Machine-learning estimates for known or invented materials (not calculations).

We ran ML-r2SCAN on tetragonal Hf3TaZnW12N17 (space group P4mm, No. 99) and found that its shear modulus is 206 GPa.

When tetragonal Ca4GaFeRh2O12 (space group P4mm, No. 99) is calculated with ML-r2SCAN, the shear modulus is 75 GPa.

We ran ML-r2SCAN on Cs4Ba5Ga7BiP2 (space group P-6m2) and found that its shear modulus is 15 GPa.

We ran ML-r2SCAN+rVV10 on orthorhombic AgPb3Cl7 (space group Cmcm, No. 63) and found that its shear modulus is 12 GPa.